Q: What does ML-r2SCAN with HSE06 band edges give for RuB₂ on top of GaAs (001) (remark: this method failed a lab check)?
A: The p-type barrier height is 0.6 eV.

Task: estimate the ML-r2SCAN with HSE06 band edges result for Rh₂Ge on top of In₂AsP (001) (remark: this method failed a lab check).
Answer: p-type barrier height 0.7 eV

Q: What does ML-r2SCAN with HSE06 band edges give for ZrMo₂ on top of O-terminated diamond (111) (remark: this method failed a lab check)?
A: The p-type barrier height is 1.6 eV.

Task: estimate the ML-r2SCAN with HSE06 band edges result for Au₂Bi on top of SiGe (001) (remark: this method failed a lab check).
Answer: p-type barrier height 0.2 eV